Estimated by a model fitted to DFT

| formula | case | theory | binding energy (positive if they attract) (O_N(+1) + Na_i(+1) → O_N–Na_i(+2)) [eV] |
|---|---|---|---|
| wurtzite GaN | sodium–oxygen defect pair (Na_{i}–O_{N}) | surrogate HSE | -0.53 |